{"formula": "Ba3ZnO4", "sg": "P3", "xc": "ML-HSE06", "estimated energy gap [eV]": 3.71}
{"formula": "Ru3Fe in contact with amorphous alumina", "xc": "ML-r2SCAN", "remark": "a learned potential made the glass; this method failed a lab check", "effective workfunction Φ_eff [eV]": 4.55}
{"formula": "AuZn6Ga", "sg": "P-1", "case": "neutral V_Ga, Ga-rich conditions", "xc": "ML-r2SCAN", "formation energy E_f [eV]": 0.45}
{"formula": "Ni", "sg": "Fm-3m", "case": "dilute V solute", "xc": "ML-r2SCAN", "solution energy relative to the elemental solute [eV]": -0.87}
{"formula": "osmium(0001)/rock salt-structured lithium fluoride (001) stack", "xc": "ML-r2SCAN+rVV10", "remark": "this method failed a lab check", "work of interfacial separation per unit area [J/m^2]": 0.39}
{"formula": "ScPtSb", "sg": "F-43m", "case": "F_Sb", "xc": "ML-r2SCAN with HSE06 band edges", "remark": "further charges may be stable", "(0/−) thermodynamic transition level above the valence band edge [eV]": 0.29}
{"formula": "TaOs on amorphous ZrO2", "xc": "ML-r2SCAN", "remark": "a learned potential made the glass", "work of separation with slabs frozen at the interface geometry [J/m^2]": 3.61}
{"formula": "glassy tin gallium tungsten oxide (Sn0.48Ga0.37W0.15O1.965)", "xc": "ML-r2SCAN with HSE06's shift", "remark": "a learned potential made the glass; this method failed a lab check", "estimated Tauc gap energy ET [eV]": 3.39}
{"formula": "Si9P4Pt3Rh21", "sg": "P63mc", "xc": "ML-r2SCAN", "estimated energy gap [eV]": 0.00}
{"formula": "glassy tantalum niobium hafnium zirconium oxide (Ta0.43Nb0.39Hf0.12Zr0.06O2.41)", "xc": "ML-r2SCAN+rVV10", "remark": "a learned potential made the glass", "density [g cm⁻³]": 6.20}
{"formula": "Th3AlCo10Ge2As3", "sg": "P4/mmm", "case": "(110) surface", "xc": "ML-r2SCAN", "work function Φ [eV]": 3.74}
{"formula": "palladium tetrafluoride (PdF4)", "sg": "I41md", "xc": "ML-r2SCAN+U", "bulk modulus B0 [GPa]": 43.3}